ML-DFT-r2SCAN gives ZrHfSi (space group P4/nmm, #129) a mass per unit volume of 8.53 g/cm³.

ML-r²SCAN+rVV10 predicts that Ta3P (space group P4/nmm) has a mass per unit volume of 14.8 g/cm³.